Estimated by a model fitted to DFT

According to estimated r2SCAN+rVV10, Mg₃Sb₂(0001) on a MgSiAs₂(100) substrate has a work of separation of 1.13 J/m².